Surrogate-model predictions

Er(0001) grown on orthorhombic BaTiO3(100) was studied in estimated r2SCAN+rVV10 (remark: this method failed a lab check: work of separation), where its interfacial work of separation equals 3.02 J m-2.
TiSe(10-10) grown on LaP(100) was studied in estimated r2SCAN+rVV10 (remark: this method failed a lab check: work of separation), where its interfacial work of separation equals 0.54 J m-2.
Within estimated r2SCAN+rVV10, NbPd3(112) grown on ThN(100) is found to have an interfacial work of separation of 2.72 J m-2.
Within estimated r2SCAN+rVV10, CuPd(110) on top of C(111) (diamond type) (remark: this method failed its lab check) is found to have an interfacial work of separation of 1.83 J m-2.
V2O5(001) grown on YPO4(100) was studied in estimated r2SCAN+rVV10, where its interfacial work of separation equals 0.54 J m-2.
Within estimated r2SCAN+rVV10, Fddd Sc2S3(001) on F-43m HoNiSb(110) is found to have an interfacial work of separation of 1.18 J m-2.
Within estimated r2SCAN+rVV10, CoSi2(111) grown on LaCd(110) is found to have an interfacial work of separation of 2.71 J m-2.
Within estimated r2SCAN+rVV10, GdSb(100) grown on GaSb(100) (remark: this method failed a lab check: work of separation) is found to have an interfacial work of separation of 1.22 J m-2.
Within estimated r2SCAN+rVV10, Fe(111) grown on Ti2GaC(0001) is found to have an interfacial work of separation of 4.33 J m-2.
WSi2(001) grown on Ga(100) was studied in estimated r2SCAN+rVV10, where its interfacial work of separation equals 1.94 J m-2.
Within estimated r2SCAN+rVV10, Au(111) on top of rock salt-structured NaCl(110) (remark: this method failed a lab check: a work of adhesion's change between two substrates) is found to have an interfacial work of separation of 0.46 J m-2.
Fm-3m CoSi2(111) on R-3m KLaO2(0001) was studied in estimated r2SCAN+rVV10 (remark: this method failed a lab check: work of separation), where its interfacial work of separation equals 0.64 J m-2.
Within estimated r2SCAN+rVV10, TaB2(0001) grown on FeBO3(0001) (remark: this method failed a lab check: work of separation) is found to have an interfacial work of separation of 2.65 J m-2.
Co2Si(100) grown on PbTi3O7(100) was studied in estimated r2SCAN+rVV10 (remark: this method failed a lab check: work of separation), where its interfacial work of separation equals 1.41 J m-2.
Fe3O4(111) grown on Pt2B(0001) was studied in estimated r2SCAN+rVV10, where its interfacial work of separation equals 3.21 J m-2.
Within estimated r2SCAN+rVV10, Er(0001) grown on BaAg2(011) is found to have an interfacial work of separation of 1.61 J m-2.
MgB2(0001) grown on c-BN(111)B was studied in estimated r2SCAN+rVV10 (remark: this method failed a lab check: work of separation), where its interfacial work of separation equals 4.26 J m-2.
Co2Si(001) grown on VTc(111) was studied in estimated r2SCAN+rVV10, where its interfacial work of separation equals 5.21 J m-2.
Tl(0001) on top of rock salt-structured LiF(001) was studied in estimated r2SCAN+rVV10 (remark: this method failed a lab check: a work of adhesion's change between two substrates), where its interfacial work of separation equals 0.29 J m-2.
Within estimated r2SCAN+rVV10, Fm-3m YP(100) on Pmmn Cu3Sn(001) is found to have an interfacial work of separation of 0.98 J m-2.
Pt3Sn(111) on Mg-ended MgB2(0001) (aluminium diboride structure) was studied in estimated r2SCAN+rVV10 (remark: this method has passed no lab check, and failed one on pairs that react), where its interfacial work of separation equals 3.44 J m-2.
Within estimated r2SCAN+rVV10, P-6m2 GaSe(0001) on F-43m BP(111)B is found to have an interfacial work of separation of 0.26 J m-2.
Within estimated r2SCAN+rVV10, V3Si(110) grown on SiGe(110) (remark: this method failed a lab check: work of separation) is found to have an interfacial work of separation of 4.49 J m-2.
Within estimated r2SCAN+rVV10, AgCuS(010) grown on Ag2ZnSnS4(001) is found to have an interfacial work of separation of 0.4 J m-2.
Within estimated r2SCAN+rVV10, P63/mmc CrSb(10-10) on Pm-3m KZnF3(110) (remark: this method failed a lab check: work of separation) is found to have an interfacial work of separation of 0.71 J m-2.
Be(0001) grown on Mo2B(101) was studied in estimated r2SCAN+rVV10, where its interfacial work of separation equals 4.42 J m-2.
Within estimated r2SCAN+rVV10, TiSe2(0001) grown on Ti5Se4(110) is found to have an interfacial work of separation of 0.75 J m-2.
FePt(001) grown on MoB2(01-12) was studied in estimated r2SCAN+rVV10, where its interfacial work of separation equals 4.16 J m-2.
Within estimated r2SCAN+rVV10, Im-3m Fe(110) on P63/mmc ScTe(10-10) is found to have an interfacial work of separation of 1.49 J m-2.
VRh3(100) grown on FePt(100) was studied in estimated r2SCAN+rVV10, where its interfacial work of separation equals 5.33 J m-2.
Within estimated r2SCAN+rVV10, Os(0001) grown on Pd2Si(11-21) is found to have an interfacial work of separation of 4.43 J m-2.
Within estimated r2SCAN+rVV10, AgGaTe2(110) grown on SnF3(110) is found to have an interfacial work of separation of 0.36 J m-2.